Compound; Symmetry; Functional; Result
Sr8O7(O2); R-3m; ML-PBE0; static dielectric constant 16.6
Ba2EuO2I2; C2/m; ML-HSEsol; optical dielectric constant 3.77